Learned estimates of DFT results for materials that may not exist (not simulated directly):

ML-r2SCAN+rVV10 with HSE06 band edges predicts that Im-3m Ir3Ge7(100)/P6_3mc GaN(0001)A, lattice match 3 (remark: this method failed a lab check) has a φBp of 2.17 eV.
ML-r2SCAN+rVV10 with HSE06 band edges gives I4_1md NbP(101)/I222 Ag2BaSnSe4(010) (remark: this method failed a lab check) a φBp of 0.10 eV.
ML-r2SCAN+rVV10 with HSE06 band edges gives P-31m Ta2N(10-10)/Pnma Sr2Si(001) (remark: this method failed a lab check) a φBp of 0.37 eV.
ML-r2SCAN+rVV10 with HSE06 band edges predicts that Pm-3m RuAl(100)/I-43d Sc4C3(100) (remark: this method failed a lab check) has a φBp of 0.21 eV.
ML-r2SCAN+rVV10 with HSE06 band edges predicts that P6/mmm ScB2(10-11)/P-3m1 Ge2Sb2Te5(0001) (remark: this method failed a lab check) has a φBp of 0.31 eV.
ML-r2SCAN+rVV10 with HSE06 band edges predicts that I4/mcm Ta2B(001) on F-43m BeS(100) (remark: this method failed a lab check) has a φBp of 2.53 eV.
ML-r2SCAN+rVV10 with HSE06 band edges predicts that P6_3/mmc Zr3Al3C5(0001)/P-3m1 MgI2(0001) (remark: this method failed a lab check) has a φBp of 3.98 eV.
ML-r2SCAN+rVV10 with HSE06 band edges gives Fm-3m Au(111)/Pnma MoO3(100) (remark: this method failed a lab check) a φBp of 2.96 eV.
ML-r2SCAN+rVV10 with HSE06 band edges gives Fm-3m Fe3Si(110) on P41212 SiO2(001) (remark: this method failed a lab check) a φBp of 4.27 eV.
ML-r2SCAN+rVV10 with HSE06 band edges predicts that P4/mmm NbRu(111)/Fmmm Rb2P3(011) (remark: this method failed a lab check) has a φBp of 0.73 eV.
ML-r2SCAN+rVV10 with HSE06 band edges predicts that Fm-3m Cu(100)/P4_2/mnm MgF2(100), lattice match 3 (remark: this method failed a lab check) has a φBp of 7.11 eV.
ML-r2SCAN+rVV10 with HSE06 band edges gives Fm-3m DyH2(111)/Fdd2 PdF4(100) (remark: this method failed a lab check; 4f levels left out) a φBp of 2.05 eV.
ML-r2SCAN+rVV10 with HSE06 band edges gives P6/mmm SrPd5(10-10)/R-3m RbLaSe2(10-14), lattice match 2 (remark: this method failed a lab check) a φBp of 1.59 eV.
ML-r2SCAN+rVV10 with HSE06 band edges gives I41md NbP(103) on P63mc CdBr2(0001) [4H polytype] (remark: this method failed a lab check) a φBp of 3.10 eV.
ML-r2SCAN+rVV10 with HSE06 band edges predicts that Ccce AuSn4(001)/R-3 ZnPtF6(12-32) (remark: this method failed a lab check) has a φBp of 3.35 eV.
ML-r2SCAN+rVV10 with HSE06 band edges gives I4/mcm CoSn2(110)/P-43m Cu3TaS4(110) (remark: this method failed a lab check) a φBp of 1.39 eV.
ML-r2SCAN+rVV10 with HSE06 band edges predicts that Pbcn Mo2C(010)/P4_12_12 SiO2(001) (remark: this method failed a lab check) has a φBp of 4.54 eV.
ML-r2SCAN+rVV10 with HSE06 band edges gives Fm-3m Pt(110)/Pnma GdAlO3(001) (remark: this method failed a lab check; 4f levels left out) a φBp of 2.66 eV.
ML-r2SCAN+rVV10 with HSE06 band edges gives P6/mmm TaB2(0001)/C2/m As2Te3(201) (remark: this method failed a lab check) a φBp of 0.44 eV.
ML-r2SCAN+rVV10 with HSE06 band edges gives Im-3m Na(111) on Pmn21 Cu2MgSiS4(010) (remark: this method failed a lab check) a φBp of 2.50 eV.
ML-r2SCAN+rVV10 with HSE06 band edges predicts that Cmcm YSi(111)/P-4m2 AlGaAs2(112) [zincblende (110)], lattice match 3 (remark: this method failed a lab check) has a φBp of 0.88 eV.
ML-r2SCAN+rVV10 with HSE06 band edges gives Fm-3m Pt(100)/P3_121 Te(10-10) (remark: this method failed a lab check) a φBp of 0.11 eV.
ML-r2SCAN+rVV10 with HSE06 band edges predicts that Fd-3m LiZn(111)/Pnma ThS2(100) (remark: this method failed a lab check) has a φBp of 1.87 eV.
ML-r2SCAN+rVV10 with HSE06 band edges predicts that P6_3/mmc Zn(0001)/Fm-3m Cs2PtCl6(100), lattice match 2 (remark: this method failed a lab check) has a φBp of 2.35 eV.
ML-r2SCAN+rVV10 with HSE06 band edges gives Im-3m Ta(100) on P4/nmm Ba2OTe(001) (remark: this method failed a lab check) a φBp of 2.45 eV.
ML-r2SCAN+rVV10 with HSE06 band edges gives Pnma PtGe(011) on P21/c HfO2(10-1) (remark: this method failed a lab check) a φBp of 3.43 eV.
ML-r2SCAN+rVV10 with HSE06 band edges gives P4/mbm Ta3B2(100)/R-3m NaRhO2(10-14) (remark: this method failed a lab check) a φBp of 1.73 eV.
ML-r2SCAN+rVV10 with HSE06 band edges predicts that Pmmn CuTe(001)/P4/nmm ThOS(001) (remark: this method failed a lab check) has a φBp of 1.59 eV.
ML-r2SCAN+rVV10 with HSE06 band edges gives Fd-3m LaPt2(110)/Cmcm InVO4(001) (remark: this method failed a lab check) a φBp of 3.69 eV.
ML-r2SCAN+rVV10 with HSE06 band edges gives Pnnm NiSb2(010)/R3m MoS2(0001) (remark: this method failed a lab check) a φBp of 0.82 eV.
ML-r2SCAN+rVV10 with HSE06 band edges predicts that P6_3/mmc Tl(10-10)/F-43m BAs(110) (remark: this method failed a lab check) has a φBp of 0.31 eV.
ML-r2SCAN+rVV10 with HSE06 band edges predicts that Fd-3m MgCu2(111)/Fm-3m BaO(100) (remark: this method failed a lab check) has a φBp of 2.69 eV.